Approximate values from a learned model for real and hypothetical materials (not first-principles results)

Q: What does ML-r2SCAN with HSE06 band edges give for LaZn5 on InP(001) (remark: this method failed a lab check)?
A: The ΦBn is 0.08 eV.

Q: What does ML-r2SCAN with HSE06 band edges give for Nb5Si3 on α-Ga2O3(11-20) (remark: this method failed a lab check)?
A: The ΦBn is 0.48 eV.

Task: estimate the ML-r2SCAN with HSE06 band edges result for ZrSi on ZnO(10-10) (remark: this method failed a lab check).
Answer: ΦBn -0.19 eV

Q: What does ML-r2SCAN with HSE06 band edges give for Zr3Ga2 on diamond(111) (remark: this method failed a lab check)?
A: The ΦBn is 4.01 eV.

Task: estimate the ML-r2SCAN with HSE06 band edges result for ZrZn on SiGe(110) (remark: this method failed a lab check).
Answer: ΦBn 0.53 eV

Q: What does ML-r2SCAN with HSE06 band edges give for Pt5Ga3 on N-terminated diamond(001) (remark: this method failed a lab check)?
A: The ΦBn is 3.29 eV.

Task: estimate the ML-r2SCAN with HSE06 band edges result for ZrNi2Si2 on β-Ga2O3(-201) (remark: this method failed a lab check).
Answer: ΦBn -0.20 eV

Q: What does ML-r2SCAN with HSE06 band edges give for Co on α-Ga2O3(0001) (remark: this method failed a lab check)?
A: The ΦBn is 1.32 eV.

Q: What does ML-r2SCAN with HSE06 band edges give for Pt3Pb on InP(001) (remark: this method failed a lab check)?
A: The ΦBn is 0.41 eV.

Q: What does ML-r2SCAN with HSE06 band edges give for Be5Au on AlGaN2(10-10) (remark: this method failed a lab check)?
A: The ΦBn is 1.53 eV.

Task: estimate the ML-r2SCAN with HSE06 band edges result for RhIn on c-BN(110) (remark: this method failed a lab check).
Answer: ΦBn 2.70 eV

Q: What does ML-r2SCAN with HSE06 band edges give for PdSn4 on Ge(111) (remark: this method failed a lab check)?
A: The ΦBn is 0.68 eV.